## Nb2PdIn3 [C2/c]
ML-DFT-r2SCAN results
cohesive energy: 4.22 eV per atom

## Ca2NiPd3Ag4 [P-4m2]
ML-DFT-r2SCAN results
cohesive energy: 3.48 eV per atom

## Li2CoFeAlS5 [P1]
ML-DFT-r2SCAN results
cohesive energy: 4.12 eV per atom

## Ni4Pt5Pd [P4/mmm]
ML-DFT-r2SCAN results
cohesive energy: 5.25 eV per atom

## LaV5Al2 [I4/mmm]
ML-DFT-r2SCAN results
cohesive energy: 4.42 eV per atom

## Ag2Cr2PaS6 [C2/m]
ML-DFT-r2SCAN results
cohesive energy: 4.36 eV per atom

## V5Ta4Al [C2/m]
ML-r²SCAN+rVV10 results
cohesive energy: 6.28 eV per atom

## Si13Ag3 [P-6m2]
ML-DFT-r2SCAN results
cohesive energy: 4.15 eV per atom